Predictions of a model fitted to DFT for known or invented materials (not calculations):

When triclinic Ga5In6Ti10Sc9O50 in P-1, no. 2 is calculated with ML-r2SCAN+U (remark: without LO-TO splitting), the ω_max(Γ) is 810 cm⁻¹.

We ran ML-DFT-r2SCAN on Na2ScPuTe4 in P2/m (remark: without LO-TO splitting) and found that its ω_max(Γ) is 204 cm⁻¹.

When orthorhombic Rh2PtSn3Sr6O18 in P2_12_12, no. 18 is calculated with ML-r2SCAN+U (remark: without LO-TO splitting), the ω_max(Γ) is 757 cm⁻¹.

When monoclinic Cu2SrTeSe2O10 in P2_1/m, no. 11 is calculated with ML-DFT-HSE06 (remark: without LO-TO splitting), the ω_max(Γ) is 913 cm⁻¹.

We ran ML-DFT-r2SCAN on tetragonal TiBeN2 in P-4m2, no. 115 (remark: without LO-TO splitting) and found that its ω_max(Γ) is 819 cm⁻¹.

We ran ML-r2SCAN+rVV10 on Ba2Cu2HfS5 in C2/m (remark: without LO-TO splitting) and found that its ω_max(Γ) is 333 cm⁻¹.

When rhombohedral Ag6PF12 in R-3, no. 148 is calculated with ML-DFT-r2SCAN (remark: without LO-TO splitting), the ω_max(Γ) is 792 cm⁻¹.

We ran ML-DFT-r2SCAN on MgAuGe in F-43m (remark: without LO-TO splitting) and found that its ω_max(Γ) is 213 cm⁻¹.

We ran ML-r2SCANh on orthorhombic SnCdRb2Te2S2 in Fmm2, no. 42 (remark: without LO-TO splitting) and found that its ω_max(Γ) is 317 cm⁻¹.

We ran ML-r2SCAN+U on monoclinic WSr4O6 in C2/c, no. 15 (remark: without LO-TO splitting) and found that its ω_max(Γ) is 654 cm⁻¹.

We ran ML-r2SCAN+rVV10 on tetragonal P2Se5 (phosphorus pentaselenide) in I4/m, no. 87 (remark: without LO-TO splitting) and found that its ω_max(Γ) is 508 cm⁻¹.

We ran ML-DFT-r2SCAN on cubic TlRbCs2F6 in Fm-3m, no. 225 (remark: without LO-TO splitting) and found that its ω_max(Γ) is 468 cm⁻¹.

We ran ML-r2SCAN+U on tetragonal TaCoO4 in I4_1md, no. 109 (remark: without LO-TO splitting) and found that its ω_max(Γ) is 869 cm⁻¹.

We ran ML-DFT-r2SCAN on triclinic AgPd14CsBS2 in P1, no. 1 (remark: without LO-TO splitting) and found that its ω_max(Γ) is 450 cm⁻¹.

When Mg2MoO5 in C2/m is calculated with ML-DFT-r2SCAN (remark: without LO-TO splitting), the ω_max(Γ) is 988 cm⁻¹.

We ran ML-r2SCAN+rVV10 on BiSbS4 in Cmc21 (remark: without LO-TO splitting) and found that its ω_max(Γ) is 369 cm⁻¹.